Surrogate-model predictions

We ran ML-HSE06 on the Y–I complex (Y$_{Hf}$–I$_{O}$) in m-HfO$_2$ and found that its binding energy of the complex for (I$_{O}$–Y$_{Hf}$)$^{0}$ from I$_{O}^{1+}$ + Y$_{Hf}^{1-}$ (> 0 is attractive) is 0.57 eV.
We ran surrogate HSE06 on the S–Au complex (S$_{C}$–Au$_{Si}$) in 4H-SiC and found that its binding energy of the complex for neutral pair from neutral constituents (> 0 is attractive) is 5.51 eV.